# ML estimates (not first-principles results)

Al (001) deposited on NaTaO$_{3}$ (120) (orthorhombic perovskite structure) | ML-r²SCAN+rVV10 (remark: this method failed a lab check) | work of separation 0.88 J/m²
Cu3Au(111) on YF3(111) (β-YF3 structure) | ML-r²SCAN+rVV10 (remark: this method failed a lab check) | work of separation 0.53 J/m²
Cu (001) deposited on ThO$_{2}$ (110) (fluorite structure) | ML-r²SCAN+rVV10 (remark: this method failed a lab check) | work of separation 1.06 J/m²
RuAl (110) deposited on NiSi$_{2}$ (110) (fluorite structure) | ML-r²SCAN+rVV10 (remark: this method failed a lab check) | work of separation 3.84 J/m²
Sb(0001) on V2O5(001) (shcherbinaite structure) | ML-r²SCAN+rVV10 (remark: this method failed a lab check) | work of separation 0.41 J/m²
Re (0001) deposited on LiGaO$_{2}$ (100) (β-NaFeO2 structure) | ML-r²SCAN+rVV10 (remark: this method failed a lab check) | work of separation 2.18 J/m²
Ta (110) deposited on TaN (110) (rock salt structure) | ML-r²SCAN+rVV10 (remark: this method failed a lab check) | work of separation 4.59 J/m²
Ca (111) deposited on Sc$_{2}$Si$_{2}$O$_{7}$ (110) (thortveitite structure) | ML-r²SCAN+rVV10 (remark: this method failed a lab check) | work of separation 1.07 J/m²